Output of a DFT surrogate for possibly hypothetical materials

Q: What does ML-r²SCAN+rVV10 give for C11H11BrFeSi in Cc?
A: The ΔHf is -0.03 eV atom⁻¹.

Q: What does ML-r2SCAN meta-GGA give for ScHgTe in P4/nmm (remark: without LO-TO splitting)?
A: The maximum zone-center phonon frequency (no LO-TO splitting) is 219 cm^-1.

Q: What does ML-RPBE give for a (10-17)-oriented TaZr2LiC2S2 surface in R-3m?
A: The ΔE_ads(CO) at the RPBE level is -0.82 eV.

Q: What does ML-r²SCAN+rVV10 give for amorphous Si–Ti–O (28.7 at.% Si, 4.7 at.% Ti and 66.7 at.% O) (remark: a learned potential made the glass)?
A: The density (d) is 2.33 g cm⁻³.

Q: What does ML-r²SCAN+rVV10 with HSE06 band edges give for the Pm-3m CsPbF3(100)/F-43m BN(110) heterointerface?
A: The barrier height for holes going from the film to the substrate is 1.44 eV.

Q: What does ML-r²SCAN with HSE06 band edges give for a substitutional Y impurity at the Ca site in calcium-ferrite-type Co2CaO4 (at the allowed chemical potentials that minimize its formation energy) (remark: further charges may be stable)?
A: The formation energy ΔEf with the Fermi level at the center of the bandgap is 0.71 eV.

Task: estimate the ML-r2SCAN meta-GGA result for GaIrRuHf in F-43m.
Answer: ΔHf -0.86 eV atom⁻¹

Task: estimate the ML-r2SCAN meta-GGA result for Zn5Pd2Cu in I4/mmm.
Answer: ΔHf -0.32 eV atom⁻¹

Task: estimate the ML-r2SCAN meta-GGA result for IrCo2Rb3Se3S3 in Pc.
Answer: hole eff. mass 3.8 m_e

Task: estimate the ML-r2SCAN meta-GGA result for In in Al at 500 K.
Answer: grain-boundary segregation free energy ΔG_seg -0.51 eV

Q: What does ML-r²SCAN+rVV10 with HSE06 band edges give for Pmc21 InGaN2(010) [wurtzite (10-10)] contacted by P21/c MoO2(100) (remark: this method failed a lab check)?
A: The n-type Schottky barrier is 0.04 eV.

Q: What does ML-r²SCAN+rVV10 give for ZnVO3F in P1?
A: The ΔHf is -2.42 eV atom⁻¹.